Estimates from a network trained on simulations for materials that may not exist.

Calculations on P63/mmc Cr2AlC(0001) on F-43m SiGe(110), fit 2 with ML-r2SCAN+rVV10 with HSE06 band edges (remark: this method failed a lab check) yield an E_c − E_F at the interface of 0.63 eV.

Calculations on ThGeTe6Pb3Se10 (space group Cmc2_1) with ML-r2SCAN and r2SCAN+rVV10 yield a static dielectric constant κ of 30.4.